1. Lu0.6Y0.4O1.5/GaN interface: ML-r2SCAN with hybrid band edges (remark: a learned potential made the glass; this method failed a lab check) CBM of the insulator relative to the semiconductor 1.31 eV